# Surrogate-model predictions for materials that may not exist (not simulated directly)

When VCu<sub>3</sub>O<sub>3</sub> (P-31m, no. 162) is calculated with ML-HSE06, the estimated band gap is 0.13 eV.

We ran ML-r2SCAN on Mn<sub>5</sub>Zn<sub>15</sub>Ag<sub>6</sub>Ge<sub>4</sub>Pt<sub>18</sub> (P3m1, no. 156) and found that its bulk elastic modulus is 148 GPa.

When HgZrAs<sub>2</sub>O<sub>8</sub> (I4<sub>1</sub>/amd, no. 141) is calculated with ML-HSE06, the estimated band gap is 4.10 eV.

When melt-quenched amorphous lanthanum tantalum zirconium oxide (La<sub>0.49</sub>Ta<sub>0.4</sub>Zr<sub>0.11</sub>O<sub>1.955</sub>) is calculated with ML-r2SCAN+rVV10 (remark: a learned potential made the glass), the ρ is 7.00 g/cc.

When hexagonal pentatitanium trisilicide (10-10) on a cubic gallium phosphide (100) substrate is calculated with ML-r2SCAN+rVV10 with HSE06 band edges (remark: this method failed a lab check), the n-type barrier height is 1.42 eV.

When a S vacancy (VS) in HgMg<sub>2</sub>S<sub>3</sub> (Cc, no. 9) is calculated with ML-DD-RSH-CAM (remark: further charges may be stable), the (+1/0) CTL above the VBM is 2.06 eV.

When the (010) face of VO<sub>5</sub>Nb (Cc, no. 9) is calculated with ML-r2SCAN, the VBM depth below vacuum is 8.08 eV.

When PuRbO<sub>4</sub> (P4/mmm, no. 123) is calculated with ML-r2SCAN, the m<sub>h</sub>* is 2.80 m_e.